All values below are estimates from a machine-learned model of what the named method would give, not calculations or measurements. Some random noise has been added.

For interstitial B at the junction of Cu3Se2 (relaxed from COD 9009856) and Si(110) (remark: an idealized interface), the estimated r2SCAN bulk-to-interface transfer energy (dopant energy at the best interface site minus that in the semiconductor) is -2.8 eV.
The estimated r2SCAN result for the solute segregation energy (energy with the dopant at its preferred interface site less that with it in the semiconductor) of a single F interstitial at the plane of contact between Ti3Rh5 and SiGe(110) (remark: an idealized interface) is -0.95 eV.
The table lists the estimated r2SCAN segregation energy (dopant energy at the best interface site minus that inside the semiconductor) for an interstitial Co atom at the boundary between SiGe(110) and a film of TiSi (remark: an idealized interface) as -3.1 eV.
Estimated interface segregation energy (referenced to the dopant inside the semiconductor, negative if the best interface site attracts it) for an extra S atom between lattice sites sitting between the Gd5Si3 (relaxed from COD 1533596) film and the Si(111) surface (remark: an idealized interface) (estimated r2SCAN): about -4.9 eV.
Going by estimated r2SCAN, the best-site segregation energy (interface minus semiconductor interior) for substitutional C where Ir2Si meets Ge(110) (remark: an idealized interface) should be about -1.3 eV.
For a single Zr interstitial at an interface site in the Pt2Sn3 (relaxed from COD 1522860)/Si(110) stack (remark: an idealized interface), the estimated r2SCAN segregation energy (best interface site versus semiconductor bulk, negative values favour pile-up) is -2.7 eV.
Estimated r2SCAN predicts the segregation energy per dopant atom for the Mo_i defect at the junction of Eu and SiGe(001) (remark: an idealized interface) to be -2.4 eV.
In the estimated r2SCAN description of substitutional Ga at the Si(001) face beneath a layer of NbNi3 (remark: an idealized interface), the segregation energy (final minus initial energy as the dopant leaves the semiconductor interior for the best interface site) is -0.46 eV.
The estimated r2SCAN prediction for the segregation energy (final minus initial energy as the dopant leaves the semiconductor interior for the best interface site) of the Ni2Ga3 (relaxed from COD 7221118)/Si(110) heterointerface hosting one C atom in place of a host Si atom (remark: an idealized interface) is about -0.7 eV.
Property: interfacial segregation energy (energy at the preferred interface site, taking the semiconductor interior as zero); system: substitutional P on the Si site at the interface of Si3Ge(001) with an overlayer of amorphous Al0.5Ca0.5O0.91N0.23 (remark: an idealized interface; a learned potential made the glass); estimated r2SCAN value: about -0.9 eV.
The value we adopt for the estimated r2SCAN dopant segregation energy (best interface site relative to the semiconductor interior, negative if the interface is preferred) of Al at a site normally held by Ge located at the Ge(001)/Nb3Au2 (relaxed from COD 1510447) boundary (remark: an idealized interface) is -0.4 eV.
As for Re on Si(110) with the S interstitial at the interface (remark: an idealized interface), the minimum segregation energy (interface minus semiconductor interior, at the most favourable site) with estimated r2SCAN comes out at about -2.1 eV.
Using estimated r2SCAN, we find that the segregation energy per atom (most stable interface position minus a position inside the semiconductor) for an extra O atom between lattice sites at the interface of SiGe(001) with an overlayer of Sc (hcp) (remark: an idealized interface) is -2.6 eV.
